ML-r²SCAN gives Y3Hf(PO4)4 (P-1) (at 300 K) an isotope-pure lattice thermal conductivity (LTC) of 2.95 W m⁻¹ K⁻¹.

ML-r2SCAN+rVV10 gives Ba3As2S7 (C2/c) (at 300 K) an isotope-pure lattice thermal conductivity (LTC) of 0.73 W m⁻¹ K⁻¹.